# Surrogate-model predictions for real and hypothetical materials

We ran ML-r2SCAN meta-GGA on the (001) surface of SrCu8P4 in No. 87 and found that its vacuum work function is 4.1 eV.
We ran ML-r2SCAN meta-GGA on a-Zn-In-Sn-Si-O (cation ratio Zn:In:Sn:Si = 54:24:19:3) (remark: a learned potential made the glass) and found that its static dielectric constant is 14.